## Sc2FeCo3 (R-3m)
ML-r2SCAN results
volume-specific absorption cross-section σ_abs/V of a small sphere in H₂O (400–700 nm): 14.2 μm²/μm³

## intermetallic Ti6TaPd (I4/mmm)
ML-r2SCAN results
volume-specific absorption cross-section σ_abs/V of a small sphere in H₂O (400–700 nm): 14.6 μm²/μm³

## intermetallic Mg3AgGa4 (Immm)
ML-r2SCAN results
volume-specific absorption cross-section σ_abs/V of a small sphere in H₂O (400–700 nm): 8.51 μm²/μm³

## Zr3Ta9C3N2O (P312)
ML-r2SCAN results
volume-specific absorption cross-section σ_abs/V of a small sphere in H₂O (400–700 nm): 13.2 μm²/μm³

## strontium palladium telluride Sr2Pd4Te3 (Cmce)
ML-r2SCAN results
volume-specific absorption cross-section σ_abs/V of a small sphere in H₂O (400–700 nm): 18.9 μm²/μm³

## ScNiGa (P-6m2)
ML-r2SCAN results
volume-specific absorption cross-section σ_abs/V of a small sphere in H₂O (400–700 nm): 18.6 μm²/μm³

## intermetallic La16Ga49Cu7Sn8 (I4/mmm)
ML-r2SCAN results
volume-specific absorption cross-section σ_abs/V of a small sphere in H₂O (400–700 nm): 11.7 μm²/μm³

## intermetallic SrScPd6 (P4/mmm)
ML-r2SCAN results
volume-specific absorption cross-section σ_abs/V of a small sphere in H₂O (400–700 nm): 12.7 μm²/μm³

## LiGe (Cmcm)
ML-r2SCAN results
volume-specific absorption cross-section σ_abs/V of a small sphere in H₂O (400–700 nm): 14.4 μm²/μm³

## GeLaCo4 (Immm)
ML-r2SCAN results
volume-specific absorption cross-section σ_abs/V of a small sphere in H₂O (400–700 nm): 15.4 μm²/μm³

## Sr4CaB3N6 (Im-3m)
ML-r2SCAN results
volume-specific absorption cross-section σ_abs/V of a small sphere in H₂O (400–700 nm): 2.51 μm²/μm³

## GeIn6Bi2 (Amm2)
ML-r²SCAN+rVV10 results
volume-specific absorption cross-section σ_abs/V of a small sphere in H₂O (400–700 nm): 8.03 μm²/μm³

## GaSiSb2Au2 (F-43m)
ML-r2SCAN results
volume-specific absorption cross-section σ_abs/V of a small sphere in H₂O (400–700 nm): 12.8 μm²/μm³

## barium ytterbium rhenium oxide Ba2YbReO6 (P4mm)
ML-r2SCAN results
volume-specific absorption cross-section σ_abs/V of a small sphere in H₂O (400–700 nm): 2.67 μm²/μm³

## intermetallic La2Pt4GaCa3 (P-4m2)
ML-r2SCAN results
volume-specific absorption cross-section σ_abs/V of a small sphere in H₂O (400–700 nm): 23.5 μm²/μm³

## Pd5Ag (P4/mmm)
ML-r2SCAN results
volume-specific absorption cross-section σ_abs/V of a small sphere in H₂O (400–700 nm): 17.0 μm²/μm³

## intermetallic SrPd2AgGa4 (R-3m)
ML-r2SCAN results
volume-specific absorption cross-section σ_abs/V of a small sphere in H₂O (400–700 nm): 25.6 μm²/μm³

## lanthanum indium sulfide La12In6S (Im-3)
ML-r2SCAN results
volume-specific absorption cross-section σ_abs/V of a small sphere in H₂O (400–700 nm): 21.3 μm²/μm³

## copper niobium sulfide CuNb2S6 (C2/m)
ML-r²SCAN+rVV10 results
volume-specific absorption cross-section σ_abs/V of a small sphere in H₂O (400–700 nm): 10.6 μm²/μm³

## intermetallic Y3Ti2Al4 (C2/m)
ML-r2SCAN results
volume-specific absorption cross-section σ_abs/V of a small sphere in H₂O (400–700 nm): 16.7 μm²/μm³

## iridium tin silicide Ir5Sn2Si (P-1)
ML-r2SCAN results
volume-specific absorption cross-section σ_abs/V of a small sphere in H₂O (400–700 nm): 13.2 μm²/μm³

## strontium zinc titanium oxide Sr2ZnTiO6 (Fm-3m)
ML-r2SCAN results
volume-specific absorption cross-section σ_abs/V of a small sphere in H₂O (400–700 nm): 7.46 μm²/μm³

## MgFeZn3 (Cmcm)
ML-r2SCAN results
volume-specific absorption cross-section σ_abs/V of a small sphere in H₂O (400–700 nm): 11.4 μm²/μm³

## intermetallic ZnNi2Al4 (R-3m)
ML-r2SCAN results
volume-specific absorption cross-section σ_abs/V of a small sphere in H₂O (400–700 nm): 19.4 μm²/μm³

## intermetallic SrRhNb (Pm)
ML-r2SCAN results
volume-specific absorption cross-section σ_abs/V of a small sphere in H₂O (400–700 nm): 14.7 μm²/μm³

## intermetallic Cu12Mg3Sn (P4/mmm)
ML-r2SCAN results
volume-specific absorption cross-section σ_abs/V of a small sphere in H₂O (400–700 nm): 25.5 μm²/μm³

## lanthanum nickel germanide LaNi5Ge3 (Cmcm)
ML-r2SCAN results
volume-specific absorption cross-section σ_abs/V of a small sphere in H₂O (400–700 nm): 20.0 μm²/μm³

## Ti3GaNi3Pd (P4/mmm)
ML-r2SCAN results
volume-specific absorption cross-section σ_abs/V of a small sphere in H₂O (400–700 nm): 10.7 μm²/μm³

## V2Zn6Fe3MoW3 (Cm)
ML-r2SCAN results
volume-specific absorption cross-section σ_abs/V of a small sphere in H₂O (400–700 nm): 10.0 μm²/μm³

## intermetallic WCo3V4 (I4/mmm)
ML-r2SCAN results
volume-specific absorption cross-section σ_abs/V of a small sphere in H₂O (400–700 nm): 7.82 μm²/μm³

## V30Co2Bi3Ir3Rh2 (P1)
ML-r2SCAN results
volume-specific absorption cross-section σ_abs/V of a small sphere in H₂O (400–700 nm): 9.8 μm²/μm³

## TaPd7Ge2 (I4/mmm)
ML-r2SCAN results
volume-specific absorption cross-section σ_abs/V of a small sphere in H₂O (400–700 nm): 11.0 μm²/μm³